Estimates, from a fitted model

# ML-estimated modulus of compression [GPa]
GaCoO3 [Pnma] 227
Ag6Br5RhS2 37.6
Cs2KBF6 27.1
Nb2Ni 203
KP2 17.8
Mo3Ge7 [Im-3m] 162
NbB4 259
Ru3C 309